Surrogate-model predictions for possibly hypothetical materials (not simulated directly)

* MgNb3IrPdRh (P2/m): ML-DFT-r2SCAN shear modulus 70 GPa
* melt-quenched amorphous W96Pb4: ML-DFT-r2SCAN (remark: a learned potential made the glass) formation energy 0.46 eV/atom
* amorphous In40Ga39Al13Zn8 oxide: ML-r2SCAN+rVV10 (remark: a learned potential made the glass) density 5.73 g/cm³
* SiO2/HfO2 (amorphous, oxide dipole layer with Na/V = 50/50): ML-DFT-r2SCAN (remark: a learned potential made the glass; this method failed a lab check; the HfO2 is largely crystalline) threshold shift -1.096 V
* amorphous Hf58La32Si10 oxide: ML-r2SCAN+rVV10 (remark: a learned potential made the glass) density 7.67 g/cm³
* InSnSiN3 (P63): ML-r2SCAN+rVV10 energy of formation -0.44 eV per atom
* Ba2TiTe4 (P21/m): ML-DFT-HSE06 electronic permittivity 6.57
* Si3N4 (P31c), interstitial Si: ML-DFT-HSE06 (remark: further charges may be stable) transition level above valence band (+1/0) 3.74 eV
* tetragonal HfTi3Ru2 (P4/mmm, #123): ML-DFT-r2SCAN resistivity at 300 K 21.8 μΩ cm
* amorphous Al59Hf25Ti12C4 oxide: ML-r2SCAN+rVV10 (remark: a learned potential made the glass) density 5.22 g/cm³
* (100)-oriented cubic Na2Sr3V15O5 surface (Pm-3m, #221): ML-DFT-r2SCAN surface energy 0.75 J/m²
* orthorhombic ScBiS3 (Cmc21, #36): ML-r2SCAN+rVV10 estimated band gap 1.66 eV
* monolayer WSSe (Se side down) contacted by Tl(10-10): ML-r2SCAN+rVV10 unrelaxed work of separation 0.37 J/m²
* largely disordered Pb3Ti on an a-HfO2 substrate, with 2 O/nm² at the interface: ML-DFT-r2SCAN (remark: a learned potential made the glass) unrelaxed work of separation 2.05 J/m²
* BaHf4Co6BTeN2 (P-6m2): ML-DFT-r2SCAN plasma frequency 1.99 eV
* Pnma GdAlO3(100) on F-43m SiC(110): ML-r2SCAN+rVV10 with HSE06 band edges (remark: 4f levels left out) valence offset (film less substrate) -3.15 eV
* V4GeC2 (Cmcm): ML-DFT-r2SCAN estimated band gap 0.00 eV
* Pm-3m LaZn(100)/C2/c Y2MoO6(010) junction: ML-r2SCAN+rVV10 (remark: this method failed a lab check) work of separation 2.18 J/m²
* O in Ru at 600 K: ML-DFT-r2SCAN free energy of segregation to grain boundaries -1.46 eV
* Cmmm Ta5B6(010)/P-421m BaS3(001) junction: ML-r2SCAN+rVV10 (remark: this method failed a lab check) work of separation 2.94 J/m²
* monoclinic Rb3Al2Hg6Br21 (P21/c, #14): ML-r2SCAN+rVV10 hole mass 6.5 m_e
* crystalline TiNbN2 on an a-ZrO2 substrate: ML-DFT-r2SCAN (remark: a learned potential made the glass) unrelaxed work of separation 2.04 J/m²
* Fm-3m NiSi2(110)/Pm-3m Ca3SnO(110) stack: ML-r2SCAN+rVV10 with HSE06 band edges (remark: this method failed a lab check) electron barrier 0.66 eV
* tetragonal Ba4Zn3Co8Cu2Ag3 (P-4m2, #115): ML-DFT-r2SCAN plasma frequency 2.66 eV
* trigonal CeNbSbO6 (P-31c, #163): ML-r2SCAN+U mean electron mass 24.0 electron masses
* Hf5CuGe3 (P63/mcm): ML-DFT-r2SCAN bulk modulus 142 GPa
* I4/mcm Ta2Ni(110) on Pm-3m Ca3SnO(100): ML-r2SCAN+rVV10 with HSE06 band edges (remark: this method failed a lab check) electron barrier 0.61 eV
* monolayer MoTe2 contacted by 1T-TaSe2: ML-r2SCAN+rVV10 with HSE06 band edges (remark: this method failed a lab check) electron barrier 1.08 eV
* PbHfO3–K0.5Na0.5Ta0.75Nb0.25O3 heterointerface, (001) orientation, at the in-plane lattice constant of Ca0.5Pb0.5HfO3: an ML model of a dielectric-dependent hybrid + spin-orbit coupling (remark: this method failed a lab check) hole barrier from the first layer into the second 0.75 eV
* β-AlGaO3–β-Ga2O3 heterointerface, (010) orientation, at the in-plane lattice constant of β-Al0.5In0.5GaO3: an ML model of a dielectric-dependent hybrid + spin-orbit coupling (remark: this method failed a lab check) electron barrier from the first layer into the second -1.00 eV
* triclinic ZnIn2TeSe3 (P1, #1), selenium-site oxygen: ML-DD-RSH-CAM (remark: further charges may be stable) transition level above valence band (0/-1) 2.16 eV
* Ti8Mn3Al22Ag2Mo3 (I-4c2), (001) surface: ML-RPBE adsorption energy of CH3 by RPBE 0.55 eV